Rough figures, taken from calculations and perturbed at random

According to approximate HSE06, W_Hf in polar orthorhombic HfO2 (Pca2_1) has a transition level above valence band (0/-1) of 4.29 eV. At the approximate HSE06 level, Al on Si's site next to Sn on Si's site in α-quartz SiO2 (P3221) (remark: some electrons of Al_Si–Sn_Si(-2) may be the host's own) shows a transition level above valence band (-1/-2) of 7.75 eV.